# Surrogate-model predictions for real and hypothetical materials (not calculations)

Calculations on PaO(AsO4) (space group C2/c, monoclinic) with ML-hybrid DFT (HSE06) yield a predicted band gap of 5.23 eV.

Calculations on Ba3CdBr8 (space group R-3m) with ML-hybrid DFT (HSE06) yield a predicted band gap of 4.13 eV.

Calculations on Ba2SiO4 (space group I4/mmm, tetragonal) with ML-DD-r2SCANH yield a predicted band gap of 5.79 eV.

With ML-hybrid DFT (HSE06), we obtain for RbLaMgSe3 (space group Cmcm, orthorhombic) a predicted band gap of 3.33 eV.

With ML-hybrid DFT (HSE06), we obtain for SrAgHf7O16 (space group P1) a predicted band gap of 1.77 eV.

Calculations on Cs6Ac2Po6At6Rh3 (space group P-4m2) with ML-hybrid DFT (HSE06) yield a predicted band gap of 0.06 eV.

Calculations on HfTiAg2Ge4 (space group P4mm, tetragonal) with ML-hybrid DFT (HSE06) yield a predicted band gap of 0.00 eV.

With ML-hybrid DFT (HSE06), we obtain for Nd2MoO4(SeO3)2 (space group P-1, triclinic) (remark: 4f levels left out) a predicted band gap of 4.51 eV.

With ML-hybrid DFT (HSE06), we obtain for Sn2As2S5 (space group P-3m1, trigonal) a predicted band gap of 0.45 eV.

Calculations on NaLiReCl6 (space group R-3m, rhombohedral) with ML-hybrid DFT (HSE06) yield a predicted band gap of 2.99 eV.

Calculations on Pd6CuGa (space group P4/mmm, tetragonal) with ML-hybrid DFT (HSE06) yield a predicted band gap of 0.00 eV.

With ML-hybrid DFT (HSE06), we obtain for Y3PuO4(OH)2·2H2O (space group P2_1/c, monoclinic) a predicted band gap of 3.22 eV.

Calculations on C16H13BN2 (space group P2_1, monoclinic) with ML-hybrid DFT (HSE06) yield a predicted band gap of 3.03 eV.

With ML-hybrid DFT (HSE06), we obtain for Cs2NaPO4 (space group Pnma, orthorhombic) a predicted band gap of 6.02 eV.

With ML-hybrid DFT (HSE06), we obtain for Ra2EuAs6O12 (space group R-3, rhombohedral) a predicted band gap of 1.63 eV.

Calculations on Mn2VPO7 (space group Cm, monoclinic) with ML-hybrid DFT (HSE06) yield a predicted band gap of 2.68 eV.

Calculations on Na6Ni3Ge34 (space group R-3m, rhombohedral) with ML-hybrid DFT (HSE06) yield a predicted band gap of 0.04 eV.

With ML-hybrid DFT (HSE06), we obtain for CoVS4 (space group Pnnm) a predicted band gap of 0.11 eV.

Calculations on Fe5SnSe2 (space group I4/mmm, tetragonal) with ML-hybrid DFT (HSE06) yield a predicted band gap of 0.00 eV.

With ML-hybrid DFT (HSE06), we obtain for HfCoCuRh6Au (space group Amm2, orthorhombic) a predicted band gap of 0.00 eV.

With ML-hybrid DFT (HSE06), we obtain for ScClF2 (space group P-3m1, trigonal) a predicted band gap of 5.61 eV.

With ML-hybrid DFT (HSE06), we obtain for Ag12Zn12Al11NbSe36 (space group Cm, monoclinic) a predicted band gap of 1.16 eV.

With ML-hybrid DFT (HSE06), we obtain for Nb3CS3 (space group P21/m) a predicted band gap of 0.00 eV.

With ML-hybrid DFT (HSE06), we obtain for Au2GeAs (space group Cmcm, orthorhombic) a predicted band gap of 0.00 eV.